All results below come from a machine-learned surrogate that estimates what the named method would give; none is a calculation or measurement. Some random noise has been added.

Modelling a single Ru interstitial at the plane of contact between PtSn (relaxed from COD 1539840) and silicon(110) (remark: an idealized interface) with estimated r2SCAN, one finds that the bulk-to-interface segregation energy is about -2.14 eV.
The estimated r2SCAN energy of segregation (dopant at the optimal interface site minus dopant in the semiconductor) for an interface between ruthenium dioxide and silicon(001) containing one Mo atom in an interstitial position (remark: an idealized interface) is about -1.2 eV.
For the capture energy (drop in energy on adding one neutral interstitial to the neutral cluster) of the defect in diamond-cubic Ge made by adding the Cu_i defect to a monovacancy with three Ga substituted in its first shell, estimated HSE06 yields 2.7 eV.
[estimated r²SCAN+rVV10] The relaxed work of separation for scandium phosphate (100) (zircon type) coated with rhodium(001), with 11.4 atoms/nm² of H at the boundary (remark: this method failed a lab check: a work of adhesion's change between two substrates) is 0.8 J m⁻².
The estimated HSE06 functional places the E_bind (positive if bound) for neutral defects for W_Si–Sr_Ge in zinc-blende SiGe (F-43m, no. 216, ordered mixed crystal) at 2.6 eV.
Entry for tin incorporated on the nitrogen sublattice complexed with iron incorporated on the silicon sublattice in sinoite (Si2N2O): estimated HSE06 binding energy (positive if they attract) (between neutral defects) = 4.0 eV.
Entry for a layer of silver(111) on a substrate of tantalum pentoxide (100) (B-type pentoxide type) with 6.6 S atoms per square nanometre sandwiched between them (remark: this method failed a lab check: a work of adhesion's change between two substrates): estimated r²SCAN+rVV10 relaxed work of adhesion = about 0.32 J m⁻².
In the estimated HSE06 description of a complex of Cl at a substitutional site and Pt at a substitutional site in diamond cubic Si (Fd$\bar{3}$m), the binding energy (positive if they attract) (between neutral defects) is 2.5 eV.
